- Th₂Mo₈C₃ [Cccm]: ML-r2SCAN estimated band-gap energy 0.0 eV
- a-GaSiTeSe (atomic ratio Ga:Si:Te:Se = 32:12:51:5): an ML model of a learned potential dens. 4.7 g/cm³
- LaTiNi₆ [P4/mmm]: ML-r2SCAN formation enthalpy -0.2 eV per atom
- GaP/In0.5Al0.5As on GaP(110): ML-HSE06 + spin-orbit coupling (remark: this method failed a lab check) hole barrier from GaP into In₀.₅Al₀.₅As -0.7 eV
- AlBO₃ [Pnma], interstitial Al: ML-r²SCAN with HSE06 band edges (remark: further charges may be stable) (+1/0) CTL above the VBM 6.7 eV
- TiAl(101) on WO3(001) (monoclinic tungsten trioxide structure): ML-r²SCAN+rVV10 with HSE06 band edges n-type barrier height 0.0 eV
- amorphous B46Al38Ti16 oxide: ML-r²SCAN+rVV10 (remark: a learned potential made the glass) modulus of elasticity in tension 86 GPa
- CaLa3Al3GeN8 [P21]: ML-r2SCAN incompressibility 138 GPa
- Cs₂Pu₂Zr₃Tl₃Ag₃Te₁₃ [P1̄], neutral Te monovacancy, Te-rich conditions: ML-r²SCAN+rVV10 formation energy E_f 2.3 eV
- Ba₂Cu₂S₃ [C2/m], interstitial H atom: an ML model of the study of a defect (r²SCAN+rVV10, against HSE06's band edges) (remark: further charges may be stable) ΔEf of the defect at midgap under optimal growth conditions for its formation 1.3 eV
- YNb₄CoSb₄Rh₂ [P1]: ML-r2SCAN formation enthalpy -0.6 eV per atom
- PbSnO3/Ba0.5Pb0.5Hf0.5Ti0.5O3 on KNbO3(001): an ML model of a dielectric-dependent hybrid + spin-orbit coupling (remark: this method failed a lab check) electron barrier from PbSnO₃ into Ba₀.₅Pb₀.₅Hf₀.₅Ti₀.₅O₃ 0.6 eV
- amorphous Te52La48 oxide: ML-r²SCAN+rVV10 (remark: a learned potential made the glass) dens. 5.7 g/cm³
- Ba₂Ca₃Au₄ [P2₁/c]: ML-r2SCAN plasma frequency 2.1 eV
- V₇Os [I4/mmm], (101) surface plane: ML-r²SCAN+rVV10 workfunction 4.0 eV
- Pd [Pm-3n], dilute P solute: ML-r2SCAN solution energy relative to the elemental solute -1.2 eV
- LaOF [R3̄m], Co atom occupying a La lattice site: ML-HSE06 (remark: further charges may be stable) (+1/0) CTL above the VBM 1.1 eV
- YScTa₄Si₈ [P3]: ML-r2SCAN modulus of elasticity in shear 105 GPa
- Cd₂Ge₂SbP₃ [C2], 300 K: ML-r²SCAN+rVV10 monoisotopic lattice thermal conductivity 8 W/(m K)
- HfSnO₄ [Cmmm], (010) surface plane: an ML model of the study of adsorption in HSE06+D4 (starting from r²SCAN+rVV10's structures) E_ads of CO (HSE06+D4) -0.7 eV
- SrAs [Immm], Co on Sr's site: an ML model of the study of a defect (r²SCAN, against HSE06's band edges) (remark: further charges may be stable) ΔEf of the defect at midgap under optimal growth conditions for its formation 2.4 eV
- NaIBr [I4/mmm]: ML-r²SCAN+rVV10 hole effective mass 1.3 m0
- SrTePd2S5 [P63mc]: ML-r2SCAN incompressibility 43 GPa
- interface of InGaAs (In fraction 0.3125) with In₀.₄₃₇₅Al₀.₅₆₂₅As₀.₈₁₂₅Sb₀.₁₈₇₅, pseudomorphic on GaAs(001): ML-HSE06 + spin-orbit coupling (remark: this method failed a lab check) hole barrier from In₀.₃₁₂₅Ga₀.₆₈₇₅As into In₀.₄₃₇₅Al₀.₅₆₂₅As₀.₈₁₂₅Sb₀.₁₈₇₅ -0.1 eV
- BaLa₂U₂Fe₂Ni₅ [C222]: ML-r2SCAN plasma frequency 2.0 eV
- tetragonal OsAl₂(101) covered by cubic BaSe(100), fit 3: ML-r²SCAN+rVV10 with HSE06 band edges hole barrier from BaSe into OsAl₂ -2.1 eV
- Os(0001) bonded to PbWO₄(101) (scheelite structure): ML-r²SCAN+rVV10 with HSE06 band edges n-type barrier height 2.0 eV
- Ag₄PbP₁₂ [P2₁/c]: ML-r2SCAN incompressibility 60 GPa
- Nb5VSb2 [P-4m2], (110) surface: ML-r2SCAN surface energy 1.9 J m-2
- Zr₄RuPd [R3m]: ML-r2SCAN formation enthalpy -0.4 eV per atom
- C₁₄H₁₄BrNO₅ [P2₁]: ML-r²SCAN+rVV10 estimated band-gap energy 3.1 eV
- ZrRuSi/GaP(001): ML-r2SCAN interfacial energy per unit area (γ_int) 0.6 J m-2